Throughout this document, values are a machine-learned model's estimates of what the named functional would produce, not calculations or measurements. Some random noise has been added.

In this work, the work of separation (relaxed, with the impurity staying on whichever surface gives the lower energy) for CuZn(110) deposited over O at 2/3 monolayer coverage on Sr<sub>2</sub>TiO<sub>4</sub>(001) (K2NiF4 type) (remark: this method failed a lab check: a work of adhesion's change between two substrates) at the ML-predicted r2SCAN+rVV10 level is about 0.7 J m-2.
The ML-predicted r2SCAN+rVV10 value of the relaxed separation work (lower of the values for leaving the impurity on the film or on the substrate) for the Rh(001)/O-ended PdCoO<sub>2</sub>(0001) (delafossite type) junction incorporating B impurities at 6.1e14 cm⁻² (remark: this method has passed no lab check, and failed one on pairs that react) is 3.2 J m-2.
With the ML-predicted r2SCAN+rVV10 functional, the relaxed separation work (lower of the values for leaving the impurity on the film or on the substrate) for Ru(0001) in contact with Zr-ended ZrB<sub>2</sub>(0001) (aluminium diboride type) across an interface containing Cl at 0.62 monolayer coverage (remark: this method has passed no lab check, and failed one on pairs that react) works out to 0.4 J m-2.
Within ML-predicted r2SCAN+rVV10, the work of adhesion (energy per area to part the interface into relaxed surfaces, leaving the impurity where the energy is lower) for the RuAl(110)/SrHfO<sub>3</sub>(001) (orthorhombic perovskite type) interface after the addition of 0.44 ML of Al (remark: this method failed a lab check: a work of adhesion's change between two substrates) comes to 2.07 J m-2.
With ML-predicted DFT (r2SCAN), the relaxed adhesion energy (work per area to split the interface, minimized over which surface keeps the impurity) for Cr(110) deposited over 2.3 atoms/nm² of F on Pd<sub>2</sub>Si(10-11) (Fe2P type) (remark: not checked against measurements) is 2.5 J m-2.
As for a layer of Ni(001) on a substrate of ZrO<sub>2</sub>(100) (polar orthorhombic hafnia structure) with 1.4e15 B atoms per square centimetre sandwiched between them (remark: this method failed a lab check: a work of adhesion's change between two substrates), the work of separation after relaxation with ML-predicted r2SCAN+rVV10 comes out at about 1.3 J m-2.
The entry for an overlayer of Pd(111) on PdCoO<sub>2</sub>(01-12) (delafossite type) with 0.88 ML of Al at the buried interface (remark: not checked against measurements) records the ML-predicted DFT (r2SCAN) separation energy per unit area (after relaxation, impurity kept on the side that minimizes the energy) as 2.8 J m-2.
The work of separation after relaxation for Sn(100) bonded to MoSi-ended Mo<sub>3</sub>Si(001) (A15 type) with S impurities at 8.4e14 cm⁻² in between (remark: not checked against measurements), according to ML-predicted DFT (r2SCAN), is 0.03 J m-2.
According to ML-predicted r2SCAN+rVV10, the relaxed work of separation for Sb(0001)/YB<sub>6</sub>(111) (calcium hexaboride type) with 2.29 ML of H between film and substrate (remark: this method has passed no lab check, and failed one on pairs that react) equals 0.3 J m-2.
Here the work of separation (relaxed, with the impurity staying on whichever surface gives the lower energy) for a layer of AgMg(110) on a substrate of GaN(10-10) (wurtzite type) with an amount of S equivalent to 1.08 ML sandwiched between them (remark: this method failed its lab check) is given by ML-predicted r2SCAN+rVV10 as 0.4 J m-2.
If you need the interfacial work of separation for the TiN(001)/ZrO<sub>2</sub>(210) (polar orthorhombic hafnia structure) stack with 1.1e15 S atoms per square centimetre between the layers (remark: this method failed a lab check: a work of adhesion's change between two substrates), ML-predicted r2SCAN+rVV10 gives 0.55 J m-2.
The ML-predicted DFT (r2SCAN) relaxed interfacial work of separation for IrO<sub>2</sub>(101) (rutile type) covered first with S at a dose of 6.1e14 cm^-2 and then with Ag(001) (remark: not checked against measurements) is 1.1 J m-2.
Method: ML-predicted DFT (r2SCAN); property: relaxed work of adhesion; structure: Ni<sub>2</sub>B(101) (CuAl2 type) coated with Rh(111), with an amount of Cl equivalent to 0.85 ML at the boundary (remark: not checked against measurements); value: about 1.5 J m-2.
